Estimated by a model fitted to DFT

When Sc on Hf's site next to Ta on Hf's site in monoclinic HfO2 [P21/c] is calculated with ML-HSE06 hybrid DFT, the binding energy Eb (positive = bound) for neutral defects is 4.29 eV.
When Ga on Al's site next to Mo on Al's site in alpha-Al2O3 [R-3c] is calculated with ML-predicted HSE06 hybrid DFT, the binding energy Eb (positive = bound) for Ga_Al^{0} + Mo_Al^{0} -> (Ga_Al–Mo_Al)^{0} is 0.02 eV.